Formula & Symmetry & Case & Method & Remark & Result \\
\hline
trigonal PaCrPdO$_{6}$ & P$\bar{3}$1c & (0001) slab & ML-r²SCAN & - & ionization potential 6.31 eV \\
tetragonal CdEuLaO$_{4}$ & I4mm & - & ML-HSE & - & estimated band gap 2.85 eV \\
Fr2BiCu3F11 & P1 & - & ML-r²SCAN+U & - & bulk modulus 35.5 GPa \\
orthorhombic RhCaSb & Pnma & - & ML-r²SCAN & - & shear modulus 38.2 GPa \\
AlP$_{0.5625}$As$_{0.4375}$/Ga$_{0.875}$Al$_{0.125}$P heterojunction (substrate: GaP(001)) & - & - & ML-HSE06 + SOC & this method failed a lab check & electron barrier from the first layer into the second 0.51 eV \\
film of GdSi on ZnS(110) & - & - & ML-r²SCAN & - & interface energy -1.20 J/m² \\
hexagonal SnAuZr & P$\bar{6}$2c & single Au ↔ Sn site swap, charge: 0 & ML-r²SCAN & - & energy to exchange two nearby atoms 1.06 eV \\
tetragonal Cr$_{2}$B & I4/mcm & (100) slab & ML-RPBE & - & adsorption energy of H by RPBE -0.87 eV \\
SrHfO$_{3}$(001) [Pnma] covered by PdHg(110) [P4/mmm], fit 3 & - & - & ML-r²SCAN+rVV10 & this method failed a lab check & work of separation 0.95 J/m² \\
monoclinic ZrCuAgSe$_{3}$ & P2$_{1}$/m & (103) slab & ML-r²SCAN & - & ionization potential 5.18 eV \\
monoclinic AlGaCu$_{2}$Te$_{2}$S$_{2}$ & C2 & neutral Cu-site vacancy (VCu), Cu-rich & ML-r²SCAN & - & formation energy 0.24 eV \\
hexagonal MgCN$_{2}$ & P6$_{3}$/mmc & substitutional O on the N site (ON), in the growth that favours it most & ML-r²SCAN with HSE06 band edges & further charges may be stable & formation energy with Fermi level in mid gap 3.12 eV \\